| Compound | Functional | Remark | Electron barrier [eV] |
|---|---|---|---|
| β-Co (100) on hexagonal BN (0001) | ML-r²SCAN+rVV10 with HSE06 band edges | this method failed a lab check | 2.2 |
| rutile-type IrO<sub>2</sub> (100) on ReO3-type UO<sub>3</sub> (110), lattice match 2 | ML-r²SCAN+rVV10 with HSE06 band edges | this method failed a lab check | 0.7 |
| bct In (101) on γ-Ca<sub>2</sub>GeO<sub>4</sub> (100) | ML-r²SCAN+rVV10 with HSE06 band edges | this method failed a lab check | 1.5 |
| body-centered cubic Nb (100) on scheelite ZrGeO<sub>4</sub> (112) | ML-r²SCAN+rVV10 with HSE06 band edges | this method failed a lab check | 1.4 |